# Properties predicted by machine learning for real and hypothetical materials

crystal, symmetry, case, theory, remark, result
melt-quenched amorphous Bi₂₅.₆Si₁₂O₆₂.₄, -, -, ML-r²SCAN with HSE06's shift, a learned potential made the glass; this method failed a lab check, predicted Tauc gap 3.68 eV
Ag₁₂ZnSn₃, P4/mmm, -, ML-r2SCAN, -, predicted electronic band gap 0.00 eV
CaMgB₁₄, Imma, "point defect Be_B, under the most favorable growth conditions for the defect", ML-r²SCAN with HSE06 band edges, further charges may be stable, defect formation energy with EF halfway between the VBM and CBM 1.75 eV
NaLuO2, I41/amd, -, ML-r2SCAN, -, rigidity modulus 73 GPa